According to ML-hybrid DFT (HSE06), Mg on Sc's site in Sc2O3 [P-3m1] (remark: further charges may be stable) has an E<sub>CBM</sub> - E(0/-) of 4.8 eV.